Mo₃N₂S (10-12) in P-3m1
functional: ML-r2SCAN+rVV10
specific surface energy: 1.28 J/m2

Ta₂S (120) in Pbcm
functional: ML-r2SCAN+rVV10
E_vac − EF: 3.98 eV